Predictions of a model fitted to DFT for known or invented materials (not calculations):

Calculations on a Pr-on-Ca substitution in NbAl3Ca3Ge2O14 (space group P321) with ML-r²SCAN with HSE06 band edges (remark: further charges may be stable; 4f levels left out) yield a transition level above valence band (+1/0) of 4.4 eV.
Calculations on Co on Ti's site in Sr2Ti3O8 (space group C2/m) with ML-DD-RSH-CAM (remark: further charges may be stable) yield a transition level above valence band (+1/0) of 1.4 eV.
Calculations on an Al-on-Zn substitution in ordered ZnSn0.5Si0.5N2 (space group Pmn2_1) with ML-hybrid DFT (HSE06) (remark: further charges may be stable) yield a transition level above valence band (+1/0) of 2.5 eV.
Calculations on a native La interstitial in ScLaSe2S (space group Pnma) with ML-DD-RSH-CAM (remark: further charges may be stable) yield a transition level above valence band (+1/0) of 1.7 eV.
Calculations on a La-on-Hg substitution in HgAl2S4 (mercury aluminum sulfide) (space group Fd-3m) with ML-DD-RSH-CAM (remark: further charges may be stable) yield a transition level above valence band (+1/0) of 2.7 eV.
Calculations on a H vacancy defect in Rb2LiAlH6 (rubidium lithium aluminum hydride) (space group R-3m) with ML-hybrid DFT (HSE06) (remark: further charges may be stable) yield a transition level above valence band (+1/0) of 2.6 eV.
With ML-r²SCAN with HSE06 band edges, we obtain for an O vacancy defect in InSr2O3F (space group P4/nmm) (remark: further charges may be stable) a transition level above valence band (+1/0) of 2.1 eV.
With ML-hybrid DFT (HSE06), we obtain for F on Se's site in MoSe2 (space group P63/mmc) (remark: further charges may be stable) a transition level above valence band (+1/0) of 0.6 eV.